Machine-learning estimates, not calculations

With ML-r2SCAN+rVV10, we obtain for ZnSe(110) (F-43m) on RuSi(110) (P213) a work of separation of 1.16 J/m².
Calculations on PdSe2(001) (Pbca) on CuInS2(101) (I-42d) with ML-r2SCAN+rVV10 yield a work of separation of 0.36 J/m².
With ML-r2SCAN+rVV10, we obtain for Ta2C(01-11) (P-3m1) on Ti2AlN(10-10) (P63/mmc) a work of separation of 2.21 J/m².
Calculations on Mo2N(100) (I41/amd) on BiI3(01-12) (R-3) with ML-r2SCAN+rVV10 (remark: this method failed a lab check: work of separation) yield a work of separation of 1.28 J/m².
With ML-r2SCAN+rVV10, we obtain for P63/mmc Ti(0001) on Pm-3m HoTl(100) a work of separation of 3.16 J/m².
Calculations on PdCu3(111) (Pm-3m) on Sb2Te(0001) (P-3m1) with ML-r2SCAN+rVV10 yield a work of separation of 1.46 J/m².
With ML-r2SCAN+rVV10, we obtain for LaSn3(111) (Pm-3m) on WSe2(0001) (P63/mmc) (remark: this method failed a lab check: work of separation) a work of separation of 0.46 J/m².
With ML-r2SCAN+rVV10, we obtain for CoSi(100) (P213) on Ni3P(110) (I-4) a work of separation of 3.25 J/m².
With ML-r2SCAN+rVV10, we obtain for Sb(01-15) (R-3m) on TlCl(110) (Pm-3m) (remark: this method failed a lab check: work of separation) a work of separation of 0.27 J/m².
Calculations on NiSb(10-11) (P63/mmc) on FeAl3Si2(100) (Pbcn) with ML-r2SCAN+rVV10 yield a work of separation of 2.56 J/m².
With ML-r2SCAN+rVV10, we obtain for SrHCl(001) (P4/nmm) on InGaAs2(100) (P-4m2) [zincblende (110)] a work of separation of 0.34 J/m².
With ML-r2SCAN+rVV10, we obtain for CdS(11-20) (P63mc) on Zr3GeO8(001) (I-42m) a work of separation of 0.73 J/m².